ML estimates for materials that may not exist.

According to ML-DFT-r2SCAN, Ba2Mn3AuGa4 (space group P-4m2) has an energy of cohesion of 3.2 eV per atom.